These calculated values have been blurred a little, so none is exact.

Within approximate r2SCAN meta-GGA, the highest transition-state energy among solute hops for Ge migration by the vacancy mechanism in Si (Fd-3m, diamond-cubic, on Si's site, paired with a vacancy of Si, charge 0) comes to 0.07 eV.
Density functional theory with approximate r2SCAN meta-GGA puts the E_bind ((Ti_Si-V_C)^•• formed from Ti_Si^× + V_C^••, isolated defects minus complex) for Ti on Si's site next to a vacancy of C in 4H-SiC (P63mc) at 0.68 eV.
The metastable (+/2+) level's depth below the conduction band minimum for a vacancy of Cd next to a vacancy of Te in zinc-blende CdTe (F-43m), according to approximate HSE06 hybrid DFT, is 1.4 eV.
When Cu as an interstitial at the interface of AlAs on GaAs(001) (1.56×10¹⁴ per cm²) is treated with approximate HSE06 hybrid DFT, the energy to transfer the dopant from the GaAs interior to the interface is -0.12 eV.
Applied to interstitial zinc diffusion in α-quartz SiO2 (charge state +2), approximate r2SCAN meta-GGA gives the upper limit on E_mig for 3D diffusion as 1.2 eV.
Modelling Ni2In in contact with AlGaN2(0001) (remark: this method failed its lab check) with approximate r²SCAN with HSE06 band edges, one finds that the E_c − E_F at the interface is about 0.8 eV.
The approximate PBE0 data give the E_bind ((C_O-H_i)^••••• formed from C_O^•••• + H_i^•, isolated defects minus complex) for a pair made of a hydrogen interstitial and oxygen-site carbon in monoclinic ZrO2 (remark: C_O–H_i(+5) may not be converged; the host may rearrange around C_O(+4)) as 0.27 eV.
This section concerns a pair made of substitutional gallium and substitutional gallium in Si, whose E_bind (neutral defects, isolated defects minus complex) in approximate HSE06 hybrid DFT is 0.76 eV.
With the approximate r²SCAN+rVV10 with HSE06 band edges functional, the CBO (LaOCl relative to InOBr) for LaOCl on InOBr works out to 2.32 eV.
Approximate HSE06 + SOC puts the CBO (GaAs relative to In0.75Ga0.25P) for In0.75Ga0.25P/GaAs on GaAs(110) at -0.14 eV.
Q: What is the approximate r2SCAN meta-GGA (0/+) level relative to the valence band maximum for a pair made of silicon-site carbon and nitrogen-site carbon in beta-Si3N4? A: about 0.5 eV.
For the (-/0) level relative to the valence band maximum of zinc-site copper in zinc oxide (ZnO) (remark: at or just beyond a band edge in HSE06), approximate r2SCAN meta-GGA yields 1.77 eV.
Method: approximate r2SCAN meta-GGA; property: band alignment shift δ(E_Ge − E_Si); structure: interstitial oxygen at the interface of germanium grown on (110)-oriented silicon (1.59×10¹⁴ atoms/cm²); value: -0.01 eV.
According to approximate HSE06 hybrid DFT, the (0/+) level's depth below the conduction band minimum for a pair made of a missing magnesium atom and magnesium-site gallium in magnesium oxide (MgO) equals 5.64 eV.
The short answer is that the approximate r²SCAN+rVV10 with HSE06 band edges VBO (BaHCl relative to DyCl3) for BaHCl(001) on a DyCl3(001) substrate (remark: 4f levels left out) is about 2.5 eV.
Turning to a pair made of nitrogen-site sulfur and gallium-site calcium in gallium nitride (GaN), the approximate HSE06 hybrid DFT E_bind (neutral defects, isolated defects minus complex) amounts to about 3.35 eV.
Going by approximate r²SCAN+rVV10, the interface separation energy for Fm-3m ScB12(110) on P-6m2 ZrTe(10-11) should be about 3.69 J/m2.
The approximate HSE06 + SOC value of the VBO (GaSb relative to In0.75Ga0.25As) for the interface of GaSb with Ga0.25In0.75As grown on InP0.8125Sb0.1875(110) is about 0.79 eV.
